Estimated by a model fitted to DFT

{"compound": "zinc-blende ZnS", "system": "interstitial La atoms, q = +3", "method": "ML-r2SCAN", "migration energy [eV]": 1.47}
{"compound": "Ge", "system": "Re on interstitial sites in charge state +1, diamond-cubic", "method": "estimated r2SCAN", "migration barrier [eV]": 1.03}
{"compound": "La2O3", "system": "interstitial Br [-1], hexagonal", "method": "ML-predicted r2SCAN", "migration barrier [eV]": 0.92}
{"compound": "rhombohedral LaAlO3", "system": "Pt_int in charge state +1", "method": "ML-estimated r2SCAN", "activation energy for migration [eV]": 1.9}